Surrogate-model predictions for real and hypothetical materials:

formula & space group & system & method & remark & result \\
\hline
HgV2O6 & Pbca & (001) surface, from the bulk band edges & ML-hybrid DFT (HSE06) & - & E$_{vac}$ − E$_{VBM}$ 8.44 eV \\
ThTc2O6 & Pnma & Th and Tc on each other's sites, charge: 0 & ML-DFT (r2SCAN) & - & defect formation energy E$_{form}$ of a closely spaced antisite pair 3.50 eV \\
orthorhombic RbAgPuS$_3$ & Cmcm, #63 & - & ML-r2SCAN+rVV10 & - & predicted VBM–CBM gap 0.39 eV \\
BeCdCl4 & R-3m & - & ML-HSE06+D3 & - & predicted VBM–CBM gap 5.64 eV \\
AcCoC2 & P41 & - & ML-DFT (r2SCAN) & - & hole effective mass 1.52 m_e \\
amorphous Sb31S69 & - & - & an ML model of a learned potential & - & mass density ρ$_m$ 3.72 g/cm³ \\
CuPd(110) on YTaO4(−111) (M′-fergusonite structure) & - & - & ML-r2SCAN+rVV10 with HSE06 band edges & - & electron injection barrier 2.15 eV \\
SrSnO$_3$/SrZr$_x$Hf$_{1-x}$O$_3$ (x = 0.75), strained to KTaO$_3$ (001) & - & - & an ML model of a dielectric-dependent hybrid with spin–orbit coupling & this method failed a lab check & CBM of the second layer relative to the first layer 1.73 eV \\
monoclinic BiS$_2$ & C2/m, #12 & S and Bi on each other's sites, charge: 0 & ML-DFT (r2SCAN) & - & defect formation energy E$_{form}$ of a closely spaced antisite pair 2.55 eV \\
rhombohedral V$_6$W$_7$ (01-15) surface & R-3m, #166 & - & ML-DFT (r2SCAN) & - & surface formation energy 3.38 J/m2 \\
trigonal SrCrVO$_6$ & P3, #143 & - & ML-DFT (r2SCAN) & - & hole effective mass 7.9 m_e \\
triclinic C$_{10}$H$_{11}$BrF$_3$O$_3$Tc & P-1, #2 & - & ML-r2SCAN+rVV10 & - & hole effective mass 22.9 m_e \\
Sc2Pd21P6 & Fm-3m & - & ML-DFT (r2SCAN) & - & plasma energy 3.04 eV \\
monoclinic Na$_2$Li$_4$Nb$_3$F$_{18}$ & C2/m, #12 & - & ML-DFT (r2SCAN) & - & shear modulus G 21.3 GPa \\
Au(001)/AlN(10−10) interface & - & - & ML-r2SCAN+rVV10 & this method failed a lab check & work of separation 1.90 J/m2 \\
tetragonal CuAlSe$_2$ & P-4m2, #115 & Cu vacancy (V$_{\mathrm{Cu}}$) diffusion, ion charge: 1, path: the easiest & ML-r2SCAN+rVV10 on a learned potential's paths & - & migration barrier 0.69 eV \\
1L-PtSe$_2$ contacted by Ti(11-20) & - & - & ML-r2SCAN+rVV10 with HSE06 band edges & this method failed a lab check & electron injection barrier 1.78 eV \\
NaCa2H3Mo2O10 & C2/m & (11-1) surface & ML-r2SCAN+U & - & E$_{vac}$ − E$_{VBM}$ 6.89 eV \\
cubic Sc$_4$C$_3$(110) covered by orthorhombic YGe(010) & - & - & ML-r2SCAN+rVV10 with HSE06 band edges & this method failed a lab check & electron injection barrier 0.71 eV \\
tetragonal FeZnCuAu & P4mm, #99 & - & ML-hybrid DFT (HSE06) & - & predicted VBM–CBM gap 0.00 eV \\
trigonal Mg$_6$Sn$_2$Ge & P-3m1, #164 & - & ML-DFT (r2SCAN) & - & average electron effective mass 0.275 m_e \\
orthorhombic Ca$_2$As$_2$O$_7$ & Imma, #74 & for T = 300 K & ML-r2SCAN+U & - & isotopically pure lattice thermal conductivity 4.8 W/(m K) \\
rhombohedral Bi$_2$Te$_2$S(0001) deposited on trigonal ZrSe$_2$(0001) & - & - & ML-r2SCAN+rVV10 with HSE06 band edges & - & VBM of the film relative to the substrate 0.33 eV \\
rhombohedral ZnB4P4S (11-26) surface & R3m & - & ML-r2SCAN+rVV10 & - & surface formation energy 1.84 J/m2 \\
1L-α-In$_2$Se$_3$ (octahedral In down) contacted by Al(100) & - & - & ML-r2SCAN+rVV10 with HSE06 band edges & this method failed a lab check & electron injection barrier -0.01 eV \\
tetragonal AuGaP$_2$ & P4$_2$/m, #84 & - & ML-hybrid DFT (HSE06) & - & ε$_∞$ 9.4 \\
rhombohedral Cs$_3$Ge$_3$PdF$_3$ & R3m, #160 & - & ML-hybrid DFT (HSE06) & - & ε$_∞$ 5.92 \\
tetragonal CaFeRhC$_2$ & I-4m2, #119 & C vacancy (V$_{\mathrm{C}}$) diffusion, path: the easiest & ML-r2SCAN on a learned potential's paths & - & migration barrier 2.08 eV \\
amorphous Ge44As7Si9Se40 & - & - & ML-r2SCAN+D3 & a learned potential made the glass & predicted band gap (tail states excluded) 1.37 eV \\
1L-MoSi$_2$N$_4$ contacted by Ni(111) & - & - & ML-r2SCAN+rVV10 & - & work per unit area to rigidly separate the interface 0.52 J/m2 \\
orthorhombic Ti$_5$Si$_6$ (111) surface & Cmmm, #65 & - & ML-DFT (r2SCAN) & - & electron work function 4.37 eV \\
LaRh on amorphous Al2O3 & - & - & ML-DFT (r2SCAN) & a learned potential made the glass & unrelaxed W$_{ad}$ 2.33 J/m2 \\